Estimates, from a fitted model

compound | ML-estimated Debye temperature [K]
AsPbS2 = 183
Ho4CdAu = 193
DyZnSn = 285
PrNi2SbGe = 301
Ba0.9Sr0.1Pb3 (space group P6_3/mmc, no. 194) = 130
Ba3Mg3Be6As8 = 351
SrLi2 = 197
ScI3 = 134
HfB0.05Si0.95Pd = 376
Ba6NbH9IClO = 217
Ba0.42Tb4Sb5.45Sn6.55 = 227
Y2Ru3 = 283
Tm3Co5O12 = 503
TaTe0.36Se1.64 = 179
BaPt4Sn12 = 191
Lu4O6Ru7 = 348